bilayer NbOsS4 by ML-r²SCAN+rVV10 (remark: this method failed a lab check) -> work of separation 0.37 J/m²
MnSb₂Se₄ bilayer by ML-r²SCAN+rVV10 (remark: this method failed a lab check) -> work of separation 0.31 J/m²
bilayer AgC2N2H2O2Cl by ML-r²SCAN+rVV10 (remark: this method failed a lab check) -> work of separation 0.35 J/m²
CrHCl bilayer by ML-r²SCAN+rVV10 (remark: this method failed a lab check) -> work of separation 0.25 J/m²
bilayer ZrTe by ML-r²SCAN+rVV10 (remark: this method failed a lab check) -> work of separation 0.49 J/m²
AsCuP₂Se₆ bilayer by ML-r²SCAN+rVV10 (remark: this method failed a lab check) -> work of separation 0.28 J/m²
Hf₃Se₄Bi bilayer by ML-r²SCAN+rVV10 (remark: this method failed a lab check) -> work of separation 0.38 J/m²
bilayer CrCu2S4 by ML-r²SCAN+rVV10 (remark: this method failed a lab check) -> work of separation 0.32 J/m²